ML estimates for possibly hypothetical materials (not first-principles results):

With ML-DFT (r2SCAN), we obtain for RuNd3O6 [R-3] a vibrational Helmholtz free energy at 100 K of 54 meV per atom. Calculations on Eu2SiO3I2 [I4/m] with ML-DFT (r2SCAN) yield a vibrational Helmholtz free energy at 100 K of 46 meV per atom. Calculations on FNi2 [Fm-3m] with ML-DFT (r2SCAN) yield a vibrational Helmholtz free energy at 100 K of 40 meV per atom. Calculations on CrCoLa2O6 [P21/c] with ML-r2SCAN+U yield a vibrational Helmholtz free energy at 100 K of 61 meV per atom.